Estimates for ideal, clean interfaces

Compound & Functional & Remark & Interfacial work of separation [J/m2] \\
\hline
cubic LiTl(100) on top of W(100) [Im-3m] & surrogate r2SCAN+rVV10 & - & 2.63 \\
cubic LaRu$_{2}$(111) on top of cubic NdPt$_{2}$(111) & surrogate r2SCAN+rVV10 & - & 3.72 \\
Pm-3m KMgF3(110) on Pa-3 PtP2(100) & surrogate r2SCAN+rVV10 & - & 0.55 \\
hexagonal Co(10-10) on top of trigonal MgBe$_{2}$N$_{2}$(0001) & surrogate r2SCAN+rVV10 & this method failed a lab check: work of separation & 1.91 \\
orthorhombic RuB$_{2}$(001) on top of tetragonal ZrSiO$_{4}$(110) & surrogate r2SCAN+rVV10 & this method failed a lab check: work of separation & 1.44 \\
Cr(110) bonded to HfGeO$_{4}$(001) & surrogate r2SCAN+rVV10 & this method failed a lab check: a work of adhesion's change between two substrates & 2.53 \\
cubic Ir$_{2}$P(110) on top of orthorhombic Bi$_{2}$SiO$_{5}$(100) & surrogate r2SCAN+rVV10 & this method failed a lab check: work of separation & 1.67 \\
P4/nmm BaHCl(001) on F-43m TiPtGe(100) & surrogate r2SCAN+rVV10 & - & 0.92 \\
orthorhombic ZrSi$_{2}$(010) on top of cubic RuAl(111) & surrogate r2SCAN+rVV10 & - & 5.31 \\
F-43m SiC(100) on Cmce Ba2PdF6(100) & surrogate r2SCAN+rVV10 & - & 3.54 \\
tetragonal CuAl$_{2}$(110) on top of hexagonal AuSn(10-11) & surrogate r2SCAN+rVV10 & - & 1.85 \\
orthorhombic Gd$_{3}$NbO$_{7}$(010) on top of tetragonal SrMoO$_{4}$(001) & surrogate r2SCAN+rVV10 & - & 1.05 \\
Fm-3m LaS(100) on Fd-3m YNi2(111) & surrogate r2SCAN+rVV10 & - & 1.87 \\
monoclinic Nb$_{2}$Se(001) on top of hexagonal LaCu$_{2}$(10-11) & surrogate r2SCAN+rVV10 & - & 1.57 \\
Ni(001) bonded to N-terminated Ti$_{3}$AlN(111) & surrogate r2SCAN+rVV10 & this method has passed no lab check, and failed one on pairs that react & 4.06 \\
orthorhombic TaB(010) on top of cubic BAs(100) & surrogate r2SCAN+rVV10 & this method failed a lab check: work of separation & 4.37 \\
cubic ThP(100) on top of hexagonal TaB$_{2}$(10-11) & surrogate r2SCAN+rVV10 & - & 2.32 \\
cubic Ni$_{3}$Ge(110) on top of rhombohedral Ni$_{3}$S$_{2}$(01-12) & surrogate r2SCAN+rVV10 & - & 3.36 \\
tetragonal MoO$_{2}$(001) on top of rhombohedral B(01-12) & surrogate r2SCAN+rVV10 & this method failed a lab check: work of separation & 4.02 \\
cubic LaMg(100) on top of cubic ScAl$_{3}$(110) & surrogate r2SCAN+rVV10 & - & 2.41 \\
cubic TiIr$_{3}$(110) on top of orthorhombic SrRuO$_{3}$(010) & surrogate r2SCAN+rVV10 & - & 4.05 \\
cubic InTe(111) on top of tetragonal Mo$_{2}$N(100) & surrogate r2SCAN+rVV10 & - & 1.73 \\
tetragonal W$_{5}$Si$_{3}$(101) on top of rhombohedral KBrO$_{3}$(11-20) & surrogate r2SCAN+rVV10 & this method failed a lab check: work of separation & 3.53 \\
Pm-3m NbIr3(111) on Fm-3m Co2FeSi(110) & surrogate r2SCAN+rVV10 & - & 4.8 \\
rhombohedral LiCoO2 (0001) covered by cubic PrB6 (111) & surrogate r2SCAN+rVV10 & this method failed a lab check: work of separation & 0.89 \\
cubic ZrW$_{2}$(111) on top of rhombohedral Tl$_{2}$O(0001) & surrogate r2SCAN+rVV10 & this method failed a lab check: work of separation & 1.64 \\
cubic Cr(100) on top of orthorhombic SrN$_{6}$(011) & surrogate r2SCAN+rVV10 & this method failed a lab check: work of separation & 1.55 \\
Fm-3m Al(110) on F-43m InAs(110) & surrogate r2SCAN+rVV10 & this method failed a lab check: work of separation & 0.95 \\
Ca(001) bonded to K-terminated KMgF$_{3}$(001) & surrogate r2SCAN+rVV10 & this method failed a lab check: a work of adhesion's change between two substrates & 0.22 \\
orthorhombic Pt$_{3}$Ge$_{2}$(001) on top of orthorhombic Cu$_{3}$PSe$_{4}$(010) & surrogate r2SCAN+rVV10 & this method failed a lab check: work of separation & 0.81 \\
Pnma Co2Si(100) on Fm-3m Ni(100) & surrogate r2SCAN+rVV10 & - & 4.42 \\
cubic Pb(110) on top of hexagonal Ti$_{2}$InN(10-10) & surrogate r2SCAN+rVV10 & - & 1.24 \\